Surrogate-model predictions for known or invented materials (not first-principles results):

With ML-r²SCAN, we obtain for Mg₂Pd₂Al₃ intermetallic (C2/m) a Poisson ratio of 0.269.

Calculations on C49 ZrSi₂ (021) on monoclinic CuAl (001) with ML-r2SCAN+rVV10 yield a contact potential of 0.53 eV.